Within ML-r²SCAN, a film of Zr3Ti on a-HfO2 (remark: a learned potential made the glass) is found to have an unrelaxed work of separation of 3.86 J m⁻².
a film of crystalline W3YN4 on a-ZrO2 was studied in ML-r²SCAN (remark: a learned potential made the glass), where its unrelaxed work of separation equals 2.28 J m⁻².
largely disordered ScSr on amorphous ZrO2 was studied in ML-r²SCAN (remark: a learned potential made the glass), where its unrelaxed work of separation equals 4.28 J m⁻².
a film of largely disordered Co3Hf on a-SiO2 was studied in ML-r²SCAN (remark: a learned potential made the glass), where its unrelaxed work of separation equals 2.47 J m⁻².
Within ML-r²SCAN, a film of crystalline IrTc on a-ZrO2, with 2 interfacial O atoms per nm² (remark: a learned potential made the glass) is found to have an unrelaxed work of separation of 2.32 J m⁻².
BeNb on amorphous Al2O3 was studied in ML-r²SCAN (remark: a learned potential made the glass), where its unrelaxed work of separation equals 2.69 J m⁻².
Within ML-r²SCAN, a film of PtAg on a-Al2O3 (remark: a learned potential made the glass) is found to have an unrelaxed work of separation of 0.77 J m⁻².
largely disordered AuV on amorphous HfO2 with 4.5 O/nm² between them was studied in ML-r²SCAN (remark: a learned potential made the glass), where its unrelaxed work of separation equals 2.96 J m⁻².
Within ML-r²SCAN, a film of MgSc on a-SiO2 (remark: a learned potential made the glass) is found to have an unrelaxed work of separation of 1.87 J m⁻².
Within ML-r²SCAN, largely disordered Y3Mg on amorphous HfO2 (remark: a learned potential made the glass) is found to have an unrelaxed work of separation of 3.92 J m⁻².
a film of Pd3W on a-Al2O3 was studied in ML-r²SCAN (remark: a learned potential made the glass), where its unrelaxed work of separation equals 1.02 J m⁻².
a film of Zr3Sb on a-SiO2 was studied in ML-r²SCAN (remark: a learned potential made the glass), where its unrelaxed work of separation equals 1.21 J m⁻².